Neural-network predictions for materials that may not exist (not calculations)

According to ML-r²SCAN with HSE06 band edges, the Ti_i defect in BaTiO3 in Pm-3m (remark: further charges may be stable) has a transition level above valence band (+1/0) of 3.17 eV.
At the ML-r²SCAN with HSE06 band edges level, the S_N defect in Ca(SHfN)2 in C2/c (remark: further charges may be stable) shows a transition level above valence band (+1/0) of 2.55 eV.
According to ML-DFT-HSE06, the Sc_Zn defect in ordered Cd0.75Zn0.25Se in P-43m (remark: further charges may be stable) has a transition level above valence band (+1/0) of 1.71 eV.
According to ML-DD-RSH-CAM, the I_Se defect in GeIrSe in P21 (remark: further charges may be stable) has a transition level above valence band (+1/0) of 0.88 eV.
According to ML-DFT-HSE06, the Cl_i defect in KSbCl6 in R-3 (remark: further charges may be stable) has a transition level above valence band (+1/0) of 1.78 eV.
At the ML-r²SCAN+rVV10 with HSE06 band edges level, the H_Te defect in Sc2Te3 in Fddd (remark: further charges may be stable) shows a transition level above valence band (+1/0) of 0.43 eV.
At the ML-DFT-HSE06 level, the S_Sb defect in Sb2S2Se in R-3m (remark: further charges may be stable) shows a transition level above valence band (+1/0) of 0.20 eV.
According to ML-DFT-HSE06, the Zn_i defect in ordered Cd0.75Zn0.25S in Pmn21 (remark: further charges may be stable) has a transition level above valence band (+1/0) of 2.23 eV.
According to ML-r²SCAN with HSE06 band edges, the As_i defect in Mg3MoAs4 in Pmn21 (remark: further charges may be stable) has a transition level above valence band (+1/0) of 0.62 eV.
At the ML-r²SCAN with HSE06 band edges level, the V_F defect in BaSr2F6 in I4/mmm (remark: further charges may be stable) shows a transition level above valence band (+1/0) of 7.26 eV.
According to ML-r²SCAN+rVV10 with HSE06 band edges, the O_i defect in Zn2SnO4 in I-4 (remark: further charges may be stable) has a transition level above valence band (+1/0) of 1.03 eV.
According to ML-r²SCAN with HSE06 band edges, Cl on O's site in BaHf(PO4)2 in C2/m (remark: further charges may be stable) has a transition level above valence band (+1/0) of 4.46 eV.
According to ML-r²SCAN with HSE06 band edges, the Ca_Sn defect in SrCaSn2Se24O51 in Pmc21 (remark: further charges may be stable) has a transition level above valence band (+1/0) of 0.75 eV.
At the ML-DFT-HSE06 level, F vacancy in AcF3 in P-3c1 (remark: further charges may be stable) shows a transition level above valence band (+1/0) of 7.42 eV.
According to ML-r²SCAN+rVV10 with HSE06 band edges, Sb vacancy in Ba5Sb4 in Cmce (remark: further charges may be stable) has a transition level above valence band (+1/0) of 0.57 eV.
According to ML-DFT-HSE06, Bi on V's site in BiVO4 in I-42m (remark: further charges may be stable) has a transition level above valence band (+1/0) of 0.85 eV.